Estimates, from a fitted model

Columns: ML-estimated highest phonon frequency ω_max [wavenumbers]; ML-estimated thermal conductivity [W/m·K]; ML-estimated Debye temperature [K]; ML-estimated bulk modulus [GPa]; ML-estimated volume per atom [Å^3]
Ge$_{2}$OSn (space group Cmmm): 438, 16.8, 246, 60, 19.7
La$_{0.73}$Sr$_{0.27}$MnO$_{3}$: 632, 5.6, 475, 151, 11.9
Ge$_{2}$Sn$_{2}$Tm: 211, 23.3, 243, 71, 23
HoB6: 1318, 42.6, 614, 168, 9.7
Bi$_{4}$Dy$_{2}$O$_{13}$Sn$_{2}$: 690, 1.30, 331, 111, 14.5
Tl3BiS3: 290, 0.402, 123, 21.7, 27
AgZn$_{0.25}$Mg$_{0.75}$P: 312, 1.53, 301, 77, 17.9
LiTiSi2S6 (space group C2/c): 613, 1.50, 335, 38.5, 19.8
HgNO$_{2}$V: 1044, 2.59, 255, 63, 14.8
GeSnTe$_{4}$: 223, 0.89, 162, 23.5, 32
Se$_{2}$Sn$_{2}$Ta$_{3}$: 257, 4.97, 218, 81, 21
Li2B1.99P0.01Rh3: 756, 43.5, 431, 155, 11.2
O$_{13}$S$_{2}$W$_{2}$: 1374, 4.12, 294, 29.5, 14.0
O$_{5}$Sc$_{2}$Sn$_{2}$ (space group P4$_{2}$/m): 649, 2.96, 369, 78, 14.7
Al2Cs2Zr6Xe: 332, 3.34, 192, 41.3, 29
Br$_{4}$Pb: 225, 0.55, 102, 11.3, 36